ML-DFT-r2SCAN gives CoMn3W2 (space group R-3m) a spectral reflectance R(λ) at 650 nm of 60 %. ML-r²SCAN+U and HSE06 gives Ir5GaS8 (space group F-43m) a largest longitudinal open-circuit electric field per unit uniaxial stress of 8 mV m/N.